Surrogate-model predictions

C on O's site next to a vacancy of Zr in monoclinic ZrO2 [P21/c] was studied in ML-predicted HSE06 (remark: shallow levels aren't counted), where its transition level above valence band (0/-1) equals 3.37 eV.

N occupying one O site and one Na atom in an interstitial position side by side in monoclinic HfO2 was studied in ML-HSE06, where its binding energy (positive if they attract) (N_O(-1) + Na_i(-1) → N_O–Na_i(-2)) equals 0.03 eV.

Within surrogate HSE06, an extra Co atom between lattice sites with Ta occupying one Zn site as its nearest neighbour in wurtzite ZnO is found to have a binding energy of the +2 complex of -0.52 eV.

Cd on the La sublattice directly beside As substituting for O in rhombohedral LaAlO3 was studied in surrogate HSE06 (remark: shallow levels aren't counted), where its transition level below conduction band (+6/+4) equals 4.8 eV.

W(i) in charge state +1 in wurtzite GaN was studied in ML-HSE06, where its kinetic barrier to long-range diffusion equals 1.33 eV.

An extra, interstitial N atom beside W on the Ti site in rutile TiO2 was studied in ML-predicted HSE06 (remark: shallow levels aren't counted), where its +3/+2 ionization level above the VBM equals 1.77 eV.

Within ML-r2SCAN, N(i) with charge -1 in YOF [R-3m] (rhombohedral) is found to have an energy barrier for diffusion (excluding formation) of 1.49 eV.

Within ML-HSE06, the Al_Sn-Sr_Sn complex in alpha-SnO [P4/nmm] is found to have an association energy for Al_Sn(-1) + Sr_Sn(0) → Al_Sn–Sr_Sn(-1) of 0.12 eV.

Within surrogate HSE06, C on S's site next to In on Mo's site in bulk 2H-MoS2 is found to have a binding energy with pair and constituents neutral of 0.46 eV.

Within estimated HSE06, the 1NN complex of the Ni interstitial with a single Y atom replacing B in cubic BAs [F-43m] is found to have a pair binding energy at total charge 0 of 0.16 eV.

A complex of Sc on the Si site and Zr on the Hf site in HfSiO4 [I41/amd] was studied in ML-predicted HSE06 (remark: shallow levels aren't counted), where its +2/+1 charge-state transition energy above the VBM equals 0 eV.

Substitutional S on the O site directly beside Hf on the Si sublattice in α-quartz SiO2 was studied in ML-predicted HSE06 (remark: shallow levels aren't counted), where its +2/+1 thermodynamic level (from VBM) equals 1.23 eV.

Within surrogate HSE06, phosphorus at a zirconium site paired with tantalum substituting for hafnium in Hf0.5Zr0.5O2 in hafnia's polar orthorhombic form, with Hf and Zr in alternate (001) planes is found to have a binding energy (positive if they attract) (P_Zr(+1) + Ta_Hf(+1) → P_Zr–Ta_Hf(+2)) of 0.28 eV.

Al on In's site next to interstitial Cu in c-In2O3 was studied in ML-HSE06, where its binding energy (positive if they attract) (Al_In(0) + Cu_i(+2) → Al_In–Cu_i(+2)) equals 0.52 eV.

The +1 state of interstitial Br in CaF2 [Fm-3m] (fluorite-type) was studied in ML-estimated r2SCAN, where its kinetic barrier to long-range diffusion equals 1.19 eV.

The F_Sb-V_Sb complex in zinc-blende GaSb was studied in ML-HSE06 (remark: shallow levels aren't counted), where its transition level above valence band (+1/-1) equals 0.44 eV.

One Si atom in place of a host Cd atom adjacent to a single In atom replacing Cd in zinc-blende CdTe [F-43m] was studied in estimated HSE06 (remark: shallow levels aren't counted), where its transition level above valence band (+3/+1) equals 1 eV.

Within ML-predicted r2SCAN, interstitial Ta atoms in the +1 charge state in GaAs (zinc-blende) is found to have a migration barrier of 1.59 eV.

Within ML-estimated HSE06, a N interstitial beside La replacing a Ga atom in InGaZnO4 [P2/m] (an ordered alloy) is found to have an energy released by the reaction La_Ga(0) + N_i(0) → La_Ga–N_i(0) of 0.12 eV.

Sn on Al's site next to interstitial K in α-Al2O3 [R-3c] was studied in ML-estimated HSE06, where its binding energy (attraction positive) for Sn_Al(-1) + K_i(-1) → Sn_Al–K_i(-2) equals 1.14 eV.

Within ML-HSE06, a single Mo atom replacing B adjacent to interstitial Li in BN [F-43m] is found to have a fixed-charge binding energy for Mo_B(+1) + Li_i(+1) → Mo_B–Li_i(+2) of -0.08 eV.

A H_i interstitial beside Y substituting for In in CuAu-type InGaAs2 (an ordered alloy) was studied in ML-HSE06, where its binding energy (positive if they attract) (Y_In(0) + H_i(+1) → Y_In–H_i(+1)) equals 0.17 eV.

S interstitial with charge +2 in AlAs [F-43m] (zinc-blende) was studied in ML-r2SCAN, where its hopping barrier for long-range diffusion equals 1.3 eV.

The As interstitial [+1] in GeO2 (rutile) was studied in ML-estimated r2SCAN, where its migration enthalpy equals 0.78 eV.

A vacancy of N next to a vacancy of N in wurtzite AlN was studied in ML-predicted HSE06, where its pair binding energy (v_N(-1) + v_N(-1) → v_N–v_N(-2)) equals 0.97 eV.

Within surrogate r2SCAN, Au atom at an interstitial site [+1] in ZnSe [F-43m] (zinc-blende) is found to have an activation energy for migration of 0.45 eV.

Within ML-predicted HSE06, a nearest-neighbor pair of a Cr_Si substitution and an Al_Si substitution in diamond cubic Si is found to have a charge-neutral pair binding energy of 1.27 eV.

Within estimated r2SCAN, Re_Pt + V_Pt complex in Pt (fcc) is found to have a migration energy of 1.7 eV.

Within estimated r2SCAN, Pd_Ir–V_Ir pair in fcc Ir is found to have a migration barrier of 2.48 eV.

Within ML-estimated HSE06, a nearest-neighbor pair of Te substituting for Si and N at a C site in 3C-SiC [F-43m] is found to have a binding energy with the Fermi level at the conduction band's bottom of 0.22 eV.

Within ML-predicted HSE06, a strontium atom occupying a lanthanum site paired with a sodium atom at an interstitial site in hexagonal La2O3 (remark: shallow levels aren't counted) is found to have a +1/0 ionization level above the VBM of 0.44 eV.

Within ML-predicted HSE06, the Lu_W-Te_Se pair in bulk 2H-WSe2 (remark: shallow levels aren't counted) is found to have a ε(0/-1) above the valence band maximum of 0.42 eV.